Calculated results with some random noise added

{"compound": "monoclinic HfO2", "space_group": "P21/c", "system": "La on Hf's site next to Zr on Hf's site", "method": "approximate HSE06", "pair binding energy (La_Hf(0) + Zr_Hf(0) → La_Hf–Zr_Hf(0)) [eV]": -0.62}
{"compound": "SiC", "space_group": "F-43m", "system": "substitutional O on the Si sublattice diffusing with a Si vacancy carrying total charge 0, 3C, unpaired electrons: 2", "method": "approximate r2SCAN", "remark": "The search reached its limit of time before it had tried every likely hop, so a lower path is likelier than usual; In r2SCAN the search met a form with two or more host atoms on other elements' sites, 4.7 eV under the path's top; The r2SCAN search in 128 sites also met a path whose top is at only about 6.1 eV; If the spin changes on the way, to 0 unpaired electrons, the barrier in r2SCAN could be as low as 4.90 eV, or lower if opposite spins part; If the spin changes on the way, to 0 unpaired electrons, the barrier in HSE06 could be as low as 5.23 eV, or lower if opposite spins part; In r2SCAN, in the smaller cell, this record's own spin lies at only 5.03 eV at the highest saddle of the path with 0 unpaired electrons", "activation energy for migration (in all three dimensions) [eV]": 6.87}
{"compound": "monoclinic ZrO2", "system": "empty O lattice site in the first coordination shell of the Mg-on-Zr substitution", "method": "approximate HSE06", "transition level above valence band (0/-1) [eV]": 3.66}
{"compound": "zircon, ZrSiO4", "system": "one Y atom in place of a host Zr atom immediately neighbouring one Y atom in place of a host Zr atom", "method": "approximate HSE06", "reaction energy gain for Y_Zr(-1) + Y_Zr(0) → Y_Zr–Y_Zr(-1) [eV]": -0.13}
{"compound": "β-Ga2O3", "system": "Al-on-Ga substitution paired with a single N atom replacing O at nearest-neighbour distance", "method": "approximate HSE06", "transition level above valence band (+1/0) [eV]": 1.15}
{"compound": "α-Al2O3", "space_group": "R-3c", "system": "C on O's site next to Mg on Al's site", "method": "approximate HSE06", "remark": "C_O–Mg_Al(-3) has rearranged away from the named sites", "binding energy associated with C_O(-2) + Mg_Al(-1) → C_O–Mg_Al(-3) [eV]": -0.8}
{"compound": "rutile GeO2", "system": "O vacancy with N on the O sublattice as its nearest neighbour", "method": "approximate HSE06", "remark": "N_O–v_O(+4) may not be converged", "pair binding energy at total charge +4 [eV]": -0.07}
{"compound": "NiSi", "space_group": "Pnma", "system": "Ru(Ni) diffusing via V(Ni), orthorhombic", "method": "approximate r2SCAN", "diffusion barrier (along [1 0 0]) [eV]": 2.99}
{"compound": "garnet Y3Al5O12", "system": "Sn atom at an interstitial site, q = +2", "method": "approximate r2SCAN", "diffusion barrier (in all three dimensions) [eV]": 1.16}
{"compound": "zinc-blende CdTe", "system": "interstitial In atoms in charge state +1", "method": "approximate HSE06", "migration barrier (in all three dimensions) [eV]": 0.45}
{"compound": "Hf0.5Zr0.5O2 in hafnia's polar orthorhombic form, with Hf and Zr in alternate (001) planes", "system": "N substituting for O with the O monovacancy as its nearest neighbour", "method": "approximate HSE06", "remark": "N_O–v_O(+5) may not be converged; a level of N_O–v_O may be missing", "thermodynamic charge transition level (+5/+3) from the valence band [eV]": 0.94}
{"compound": "wurtzite GaN", "system": "first-neighbour pair formed by Si on the Ga sublattice and Sn occupying one Ga site", "method": "approximate HSE06", "energy released by the reaction Si_Ga(+1) + Sn_Ga(+1) → Si_Ga–Sn_Ga(+2) [eV]": -0.48}
{"compound": "wurtzite AlN", "system": "Li_Al-Zn_Al complex", "method": "approximate HSE06", "binding energy, neutral complex from neutral partners [eV]": -0.15}
{"compound": "cubic ZnS", "system": "Cl_S-V_Zn pair", "method": "approximate HSE06", "binding energy of the neutral pair [eV]": 3.63}
{"compound": "diamond cubic Si", "space_group": "Fd-3m", "system": "P-on-Si substitution and a single Au atom replacing Si on neighbouring sites", "method": "approximate HSE06", "binding energy of the pair in charge state -1 [eV]": 1.32}
{"compound": "germanium", "system": "In-on-Ge substitution next to S substituting for Ge", "method": "approximate HSE06", "Fermi-level-dependent binding energy at mid-gap [eV]": 1.46}
{"compound": "La2O3", "space_group": "P-3m1", "system": "0 state of interstitially diffusing Pd, hexagonal", "method": "approximate r2SCAN", "migration energy (within the (0 0 1) plane) [eV]": 0.07}
{"compound": "crystalline InGaZnO4, with Ga and Zn ordered in rows", "system": "interstitial O atom paired with the O_i defect at nearest-neighbour distance", "method": "approximate HSE06", "binding energy evaluated at mid-gap [eV]": -0.09}
{"compound": "zinc-blende InP", "system": "+2 state of Se(P) diffusing via V(P)", "method": "approximate r2SCAN", "remark": "The guest and the vacancy have formal charges of one sign, so they may repel, and be kept together only by the definition", "long-range migration barrier (in all three dimensions) [eV]": 2.17}
{"compound": "bulk hexagonal BN", "system": "substitutional oxygen on the nitrogen sublattice beside nitrogen on the boron site", "method": "approximate HSE06", "remark": "some electrons of N_B–O_N(-2) may be the host's own; the host may rearrange around N_B(-1)", "binding energy of the complex formed via N_B(-1) + O_N(-1) → N_B–O_N(-2) [eV]": 5.01}
{"compound": "rock-salt MgO", "system": "titanium substituting for magnesium", "method": "approximate HSE06", "+1/0 level, VBM-referenced [eV]": 4.82}
{"compound": "SrTiO3", "space_group": "I4/mcm", "system": "B migration by the interstitial mechanism, tetragonal, charge +3", "method": "approximate HSE06", "migration barrier (in all three dimensions) [eV]": 2.17}